Task: estimate the ML-r2SCAN, quasi-harmonic to first order result for CoVB3 (Cmcm, orthorhombic).
Answer: α_V/3 at room temperature (r2SCAN) 6.3 ppm/K

Q: What does ML-DFT (r2SCAN) give for Ag9Cu31 (P1, triclinic)?
A: The direction-averaged coefficient of linear thermal expansion (CLTE) at room temperature is 16.7 ppm/K.

Q: What does ML-r2SCAN+rVV10 give for GaCa4SiSb5 (P-4m2, tetragonal)?
A: The direction-averaged coefficient of linear thermal expansion (CLTE) at room temperature is 15.2 ppm/K.

Task: estimate the ML-DFT (r2SCAN) result for Rh2N (P-31m, trigonal).
Answer: direction-averaged coefficient of linear thermal expansion (CLTE) at room temperature 8.1 ppm/K

Q: What does ML-DFT (r2SCAN) give for Sn3Ti2Hf (I-4, tetragonal)?
A: The direction-averaged coefficient of linear thermal expansion (CLTE) at room temperature is 10.5 ppm/K.

Q: What does ML-r2SCAN+rVV10 give for SnGa (P4/nmm, tetragonal)?
A: The direction-averaged coefficient of linear thermal expansion (CLTE) at room temperature is 18.9 ppm/K.

Task: estimate the ML-r2SCAN, quasi-harmonic to first order result for Sc2GdNdO6 (P1, triclinic).
Answer: α_V/3 at room temperature (r2SCAN) 7.6 ppm/K

Q: What does ML-r2SCAN, quasi-harmonic to first order give for Pt5Pd7Al6La (Immm, orthorhombic)?
A: The α_V/3 at room temperature (r2SCAN) is 10.8 ppm/K.

Task: estimate the ML-DFT (r2SCAN) result for Sn6Co2Ge3 (P-62m, hexagonal).
Answer: direction-averaged coefficient of linear thermal expansion (CLTE) at room temperature 14.1 ppm/K

Task: estimate the ML-DFT (r2SCAN) result for PdSO3 (P21/m).
Answer: direction-averaged coefficient of linear thermal expansion (CLTE) at room temperature 12.7 ppm/K

Task: estimate the ML-r2SCAN+rVV10, quasi-harmonic to first order result for ScPmSiO5 (P2_12_12_1, orthorhombic).
Answer: α_V/3 at room temperature (r2SCAN) 6.8 ppm/K

Task: estimate the ML-r2SCAN, quasi-harmonic to first order result for IrReLa (Cmcm, orthorhombic).
Answer: α_V/3 at room temperature (r2SCAN) 7.2 ppm/K